In place of calculations or measurements, all entries below give a machine-learned model's estimate of what the named method would yield. Some random noise has been added.

Checked the ML-estimated HSE06 defect binding energy (pair and separate parts all uncharged, positive means bound) for the Sc_i defect paired with a single Ru atom replacing Mo at nearest-neighbour distance in bulk 2H-MoS2 and got 1.49 eV.
The ML-estimated HSE06 value of the defect-defect binding energy for the nearest-neighbour configuration of Be occupying one Zn site and a vacancy on the Se sublattice in zinc-blende ZnSe (remark: all defects neutral) is 0.81 eV.
Property: pairwise binding energy; system: the Cl interstitial and Be at a site normally held by Al in adjacent positions in the Al2O3 (R-3c) lattice (remark: all defects neutral); ML-estimated HSE06 value: 4.0 eV.
Checked the ML-estimated HSE06 neutral-pair binding energy (positive when the pair is more stable than its separate neutral parts) for a vacancy on the As sublattice in BAs after capturing one Mn atom in an interstitial position and got 4.2 eV.
The pair binding energy (energy of the isolated neutral defects minus that of the neutral pair) that ML-estimated HSE06 assigns to Pt at a site normally held by Ga and a single Al interstitial on neighbouring sites in zinc-blende GaP is 1.7 eV.
The ML-estimated HSE06 value of the pairing energy (isolated neutral defects minus neutral pair, positive if bound) for a single Cl atom replacing F and the F vacancy on neighbouring sites in CaF2 (Fm-3m) is 0.26 eV.
For one Bi atom in place of a host O atom with a single Be atom replacing Si as its nearest neighbour in SiO2 (P3221), the ML-estimated HSE06 pair stabilization energy (energy saved by combining two neutral defects into a neutral complex) is about 5.6 eV.
ML-estimated HSE06 puts the neutral-state binding energy for F occupying one P site in the first coordination shell of one La atom in place of a host Ga atom in zinc-blende GaP at 1.76 eV.
The ML-estimated HSE06 result for the pairing energy (isolated neutral defects minus neutral pair, positive if bound) of quartz-type GeO2 containing one P atom in place of a host O atom and Si substituting for O as nearest neighbours is 1.7 eV.
Estimated binding energy (neutral pair relative to its separate neutral parts, positive if bound) for the nearest-neighbour pair of the Br_O substitutional defect and the F_O substitutional defect in HfO2 (P21/c) (ML-estimated HSE06): 0.34 eV.
At the ML-estimated HSE06 level, the binding energy (cost of moving the two defects far apart, all species neutral) for the nearest-neighbour configuration of the Na interstitial and N substituting for O in monoclinic ZrO2 is 3.61 eV.
